| formula | symmetry | case | theory | remark | result |
|---|---|---|---|---|---|
| amorphous SiO2/HfO2 with an oxide layer of 75% Ge and 25% Al | - | - | ML-r²SCAN | a learned potential made the glass; this method failed a lab check; the HfO2 is largely crystalline | Vth change 0.022 V |
| Ag3SCl | P21 | (20-1) surface | ML-r²SCAN | - | ionisation energy 5.91 eV |
| Ba2La2CoTe2O12 | R-3 | - | ML-r2SCAN+U | - | formation energy per atom -2.53 eV per atom |
| Ga1 La1 N2 | I-42d | - | ML-HSE06 | - | ion-clamped dielectric constant 6.84 |
| TiNi3 in contact with c-BN(001) | - | - | ML-r2SCAN with HSE06 band edges | this method failed a lab check | Schottky barrier height for electrons 3.56 eV |
| Sr2Ge (distrontium germanide) | Pnma | germanium monovacancy (V_Ge) | ML-r2SCAN with HSE06 band edges | further charges may be stable | (0/+) donor level above the valence band 0.75 eV |
| Ir2P in contact with AlAs(001) | - | - | ML-r²SCAN | - | interfacial energy σ 0.74 J/m2 |
| La10 Se19 | P42/n | fluorine substitutional on selenium (F_Se), optimal growth conditions for forming the defect | ML-r2SCAN+rVV10 with HSE06 band edges | further charges may be stable | E_form (EF at midgap) 1.13 eV |